Estimated by a model fitted to DFT

{"compound": "Ti5Se4(110)/Ta(110) interface", "method": "estimated r²SCAN+rVV10", "work of separation [J/m²]": 2.39}
{"compound": "Ta2Ni(110)/TlI(001) interface", "method": "estimated r²SCAN+rVV10", "remark": "this method failed a lab check: work of separation", "work of separation [J/m²]": 1.58}
{"compound": "ScF3(110)/CaMg2Sb2(0001) interface", "method": "estimated r²SCAN+rVV10", "work of separation [J/m²]": 0.75}
{"compound": "ZrMo2(111)/RuO2(110) interface", "method": "estimated r²SCAN+rVV10", "work of separation [J/m²]": 4.91}
{"compound": "Cr(110)/LiPd(10-10) interface", "method": "estimated r²SCAN+rVV10", "work of separation [J/m²]": 3.65}
{"compound": "ZrB2(0001)/Ru(10-10) interface", "method": "estimated r²SCAN+rVV10", "work of separation [J/m²]": 5.78}
{"compound": "Ir(100)/MgB9N(01-15) interface", "method": "estimated r²SCAN+rVV10", "remark": "this method failed a lab check: work of separation", "work of separation [J/m²]": 4.44}
{"compound": "Ti3AlC2(0001)/RbLuO2(0001) interface", "method": "estimated r²SCAN+rVV10", "remark": "this method failed a lab check: work of separation", "work of separation [J/m²]": 0.51}